Estimated by a model fitted to DFT

formula  space group  system  theory  migration barrier [eV]
hexagonal La₂O₃  -  migration of the Ta interstitial, q=+5  surrogate HSE06 hybrid DFT  1.88
β-Si₃N₄  -  migration of the C interstitial, q=0  estimated HSE06 hybrid DFT  1.14
bixbyite Y₂O₃  -  migration of the Te interstitial, q=+2  ML-estimated r2SCAN meta-GGA  1.43
C  Fd-3m  Co migration by the interstitial mechanism, diamond-cubic, charge +3  surrogate r2SCAN meta-GGA  1.83
bulk 2H-WSe₂  -  migration of the vanadium interstitial, q=0  ML-estimated r2SCAN meta-GGA  1.39
AlAs  F-43m  La migration by the vacancy mechanism, zinc-blende, on Al's site, paired with a vacancy of Al, charge -3  ML-r2SCAN meta-GGA  2.3
zinc blende GaP  -  Mn–vacancy pair moving on the Ga sublattice, q=-1  ML-predicted r2SCAN meta-GGA  2.16
InP  F-43m  Ge migration by the interstitial mechanism, zinc-blende, charge 0  ML-estimated HSE06 hybrid DFT  0.85